Vacancy-mediated selenium self-diffusion in orthorhombic NbPSe in Immm, no. 71 (path: the easiest) was studied in ML-r2SCAN on a learned potential's paths, where its migration energy equals 1.38 eV.
Vacancy-mediated oxygen self-diffusion in rhombohedral RuIn6O12 in R-3, no. 148 (ion charge: -2, path: the easiest) was studied in ML-r2SCAN on a learned potential's paths, where its migration energy equals 0.87 eV.
Vacancy-mediated zinc self-diffusion in monoclinic Zn2Si5O12 in P2_1, no. 4 (ion charge: 2, path: the easiest) was studied in ML-HSE06 on a learned potential's paths, where its migration energy equals 1.15 eV.
Within ML-r2SCAN on a learned potential's paths, technetium diffusing interstitially in tetragonal Ga4FeTc3 in P4/mmm, no. 123 (path: the easiest) is found to have a migration energy of 0.74 eV.
Vacancy-mediated potassium self-diffusion in orthorhombic RuK2ONCl5 in Pnma, no. 62 (ion charge: 1, path: the easiest) was studied in ML-r2SCAN+rVV10 on a learned potential's paths, where its migration energy equals 0.56 eV.
Within ML-r2SCAN on a learned potential's paths, vacancy-mediated nitrogen self-diffusion in cubic Zn2MnTi4Hf3N6 in Fm-3m, no. 225 (path: the easiest) is found to have a migration energy of 3.08 eV.
Within ML-r2SCAN on a learned potential's paths, vacancy-mediated zinc self-diffusion in trigonal ZnBaS2 in P3_121, no. 152 (ion charge: 2, path: the easiest) is found to have a migration energy of 1.52 eV.
Within ML-HSE06 on a learned potential's paths, vacancy-mediated bismuth self-diffusion in monoclinic BiAsSe3 in P2/m, no. 10 (ion charge: 3, path: the easiest) is found to have a migration energy of 1.17 eV.
Within ML-HSE06 on a learned potential's paths, O migration by the vacancy mechanism in MgO in P63mc (charge: -2, path: the easiest) is found to have a migration energy of 1.71 eV.
Vacancy-mediated selenium self-diffusion in orthorhombic Y6BSe5 in Pbcn, no. 60 (path: the easiest) was studied in ML-r2SCAN on a learned potential's paths, where its migration energy equals 2.35 eV.
Within ML-HSE06 on a learned potential's paths, vacancy-mediated barium self-diffusion in monoclinic BaGe4O9 in Cm, no. 8 (ion charge: 2, path: the easiest) is found to have a migration energy of 1.42 eV.
O migration by the vacancy mechanism in BaO2 in C2/c (charge: -2, path: the easiest) was studied in ML-HSE06 on a learned potential's paths, where its migration energy equals 0.88 eV.
Within ML-HSE06 on a learned potential's paths, magnesium diffusing interstitially in tetragonal Mg3KGeAs in P4/nmm, no. 129 (ion charge: 1, path: the easiest) is found to have a migration energy of 0.50 eV.
Vacancy-mediated cadmium self-diffusion in tetragonal Sn7Cd2O16 in P-4b2, no. 117 (ion charge: 2, path: the easiest) was studied in ML-HSE06 on a learned potential's paths, where its migration energy equals 1.69 eV.
Within ML-r2SCAN on a learned potential's paths, vacancy-mediated bismuth self-diffusion in monoclinic BiY5S4 in C2/m, no. 12 (path: the easiest) is found to have a migration energy of 2.04 eV.
Vacancy-mediated oxygen self-diffusion in tetragonal VO5As in P4_2/mbc, no. 135 (ion charge: -2, path: the easiest) was studied in ML-HSE06 on a learned potential's paths, where its migration energy equals 0.85 eV.
Within ML-r2SCAN on a learned potential's paths, Ni migration by the vacancy mechanism in Ho2NiSi in P21/m (path: the easiest) is found to have a migration energy of 1.36 eV.
Vacancy-mediated vanadium self-diffusion in Cr3Si-type NiV3 (path: the easiest) was studied in ML-r2SCAN on a learned potential's paths, where its migration energy equals 0.45 eV.
Within ML-HSE06 on a learned potential's paths, O migration by the vacancy mechanism in Ba2LaGaO5 in P21/c (charge: -2, path: the easiest) is found to have a migration energy of 0.41 eV.
Ba migration by the vacancy mechanism in BaInBSe4 in C2/m (charge: 2, path: the easiest) was studied in ML-HSE06 on a learned potential's paths, where its migration energy equals 0.83 eV.
Vacancy-mediated nitrogen self-diffusion in cubic VTi3C3N in Pm-3m, no. 221 (path: the easiest) was studied in ML-r2SCAN on a learned potential's paths, where its migration energy equals 4.66 eV.
Within ML-r2SCAN on a learned potential's paths, boron diffusing interstitially in orthorhombic HfB in Pnma, no. 62 (path: the easiest) is found to have a migration energy of 0.96 eV.
Vacancy-mediated yttrium self-diffusion in orthorhombic GaYO3 in Pnma, no. 62 (ion charge: 3, path: the easiest) was studied in ML-r2SCAN on a learned potential's paths, where its migration energy equals 3.52 eV.
B migration by the interstitial mechanism in UNbB2 in Cmcm (path: the easiest) was studied in ML-r2SCAN on a learned potential's paths, where its migration energy equals 1.00 eV.
Within ML-r2SCAN+rVV10 on a learned potential's paths, vacancy-mediated antimony self-diffusion in cubic ordered In0.125Al0.875Sb in F-43m, no. 216 (ion charge: -3, path: the easiest) is found to have a migration energy of 2.04 eV.
Vacancy-mediated oxygen self-diffusion in orthorhombic C5H3BrO2 in Pna2_1, no. 33 (ion charge: 1, path: the easiest) was studied in ML-r2SCAN+rVV10 on a learned potential's paths, where its migration energy equals 0.86 eV.
Within ML-r2SCAN on a learned potential's paths, vacancy-mediated copper self-diffusion in orthorhombic CuLa4Si3 in Pmm2, no. 25 (path: the easiest) is found to have a migration energy of 1.24 eV.
Selenium diffusing interstitially in hexagonal Hf3Se4 in P6_3/m, no. 176 (path: the easiest) was studied in ML-r2SCAN+rVV10 on a learned potential's paths, where its migration energy equals 1.08 eV.
Vacancy-mediated strontium self-diffusion in trigonal WSrON2 in P3_1, no. 144 (ion charge: 2, path: the easiest) was studied in ML-r2SCAN on a learned potential's paths, where its migration energy equals 2.81 eV.
Within ML-r2SCAN on a learned potential's paths, vacancy-mediated beryllium self-diffusion in monoclinic BeTi3MgO8 in C2/m, no. 12 (ion charge: 2, path: the easiest) is found to have a migration energy of 1.50 eV.
Within ML-r2SCAN on a learned potential's paths, Be migration by the vacancy mechanism in BeO in F-43m (charge: 2, path: the easiest) is found to have a migration energy of 1.65 eV.
Within ML-r2SCAN+rVV10 on a learned potential's paths, antimony diffusing interstitially in monoclinic BiSc8Sb5 in Pm, no. 6 (ion charge: 2, path: the easiest) is found to have a migration energy of 0.89 eV.